Estimated by a model fitted to DFT

bulk 2H-WSe2, Li_W-Nb_W complex by ML-estimated HSE06 → binding energy, neutral complex from neutral partners 0.72 eV
zinc-blende ZnS, nearest-neighbour configuration of Na on the Zn sublattice and an interstitial Cu atom by surrogate HSE06 (remark: shallow levels aren't counted) → +1/0 charge-state transition energy above the VBM 0.81 eV
bixbyite Y2O3, P atom at an interstitial site [+5] by surrogate r2SCAN → activation energy for migration 2.88 eV
ZrO2, Nb_i^0, monoclinic by ML-r2SCAN → migration barrier 2.61 eV
β-Si3N4 (P63/m), Sc on Si's site next to interstitial K by ML-predicted HSE06 → fixed-charge binding energy for Sc_Si(0) + K_i(+1) → Sc_Si–K_i(+1) 0.53 eV
zinc-blende CdTe, Ag on Cd's site next to Si on Cd's site by ML-HSE06 → neutral complex dissociation energy 1.64 eV
SnO2, W on interstitial sites [+1], rutile by ML-predicted HSE06 → migration energy 1.27 eV
wurtzite GaN, nearest-neighbor pair of a Be atom at an interstitial site and S on the N site by ML-predicted HSE06 → binding energy with pair and constituents neutral -0.38 eV
3C-SiC (F-43m), complex of Ag replacing a C atom and substitutional Al on the Si sublattice by ML-HSE06 (remark: shallow levels aren't counted) → CBM-referenced depth of ε(-1/-2) 0.33 eV
low quartz (SiO2), nearest-neighbour configuration of S substituting for O and a single Cd atom replacing Si by surrogate HSE06 → binding energy for E_F pinned at mid-gap 1.25 eV
Ge (Fd-3m), Cu migration by the interstitial mechanism, diamond-cubic, charge 0 by ML-predicted r2SCAN → migration barrier 0.11 eV
Sc2O3, Pt interstitial, q = +2, bixbyite by ML-r2SCAN → activation energy for migration 1.83 eV
α-Al2O3, complex of As on the O site and a C_O substitution by ML-predicted HSE06 (remark: shallow levels aren't counted) → +3/+2 transition level relative to the CBM (downward) 5.78 eV
AlAs (F-43m), Si in interstitial configuration, q = -1, zinc-blende by ML-r2SCAN → rate-limiting migration barrier 0.98 eV
fluorite CaF2, La_Ca-Sr_Ca pair by surrogate HSE06 → association energy for La_Ca(+1) + Sr_Ca(0) → La_Ca–Sr_Ca(+1) 0.1 eV
rhombohedral LaAlO3 (R-3c), 1NN complex of a single Al vacancy with the Nb_Al substitutional defect by ML-estimated HSE06 → binding energy of the complex formed via Nb_Al(+1) + v_Al(-3) → Nb_Al–v_Al(-2) 0.69 eV
monoclinic HfO2 (P21/c), Zr at a Hf site beside substitutional Cd on the Hf sublattice by surrogate HSE06 → binding energy with the Fermi level at the conduction band's bottom -0.04 eV
HfSiO4, S_O–V_O complex [-2], zircon-type by ML-predicted HSE06 → migration energy 4.49 eV
crystalline InGaZnO4, with Ga and Zn ordered in rows, complex of Sr in place of one Ga atom and Ti replacing a Zn atom by estimated HSE06 (remark: shallow levels aren't counted) → E(+2/+1) − E_VBM 0.14 eV
zinc-blende GaSb, nearest-neighbor pair of Te in place of one Sb atom and As at a Ga site by estimated HSE06 → binding energy when E_F lies at mid-gap 0.37 eV
wurtzite AlN, 1NN complex of a single Nb atom replacing Al with La on the Al sublattice by ML-estimated HSE06 → binding energy when E_F lies at mid-gap 0.31 eV
2H-MoS2 (P63/mmc), nearest-neighbour configuration of Mg occupying one Mo site and an interstitial Co atom by ML-estimated HSE06 → binding energy for E_F pinned at the valence band's top 0.7 eV
NiSi2 (Fm-3m), Mo_Si + V_Si complex, fluorite-type by surrogate r2SCAN → kinetic barrier to long-range diffusion 1.85 eV
rock-salt MgO, Se_O–V_O complex with charge +2 by ML-r2SCAN → kinetic barrier to long-range diffusion 2.89 eV
zinc-blende GaAs (F-43m), nearest-neighbour configuration of the Ti-on-Ga substitution and substitutional F on the As site by surrogate HSE06 → binding energy (positive if they attract) (F_As(0) + Ti_Ga(0) → F_As–Ti_Ga(0)) 0.79 eV
zinc-blende GaP, Al_Ga substitution next to C substituting for Ga by estimated HSE06 (remark: shallow levels aren't counted) → E(0/-1) − E_VBM 1.61 eV
hexagonal La2O3, complex of substitutional S on the O site and the S-on-O substitution at nearest-neighbour separation by estimated HSE06 (remark: shallow levels aren't counted) → transition level above valence band (0/-2) 5.23 eV
Y3Al5O12, N_int [-3], garnet by ML-predicted r2SCAN → migration enthalpy 1.51 eV
wurtzite ZnO, In on Zn's site next to Mo on Zn's site by estimated HSE06 (remark: shallow levels aren't counted) → transition level above valence band (+2/+1) 2.3 eV
diamond cubic Si, nearest-neighbour pair of an interstitial Cr atom and an extra O atom between lattice sites by surrogate HSE06 → binding energy (positive if they attract) (Fermi level at mid-gap) 0.53 eV
monoclinic Ga2O3, In_Ga-Li_Ga pair by ML-estimated HSE06 → binding energy (positive if they attract) (In_Ga(0) + Li_Ga(+1) → In_Ga–Li_Ga(+1)) 0.09 eV
tetragonal SrTiO3, complex of C substituting for Sr and Mg in place of one Sr atom by ML-predicted HSE06 (remark: shallow levels aren't counted) → ε(+3/+2) above the valence band maximum 0.43 eV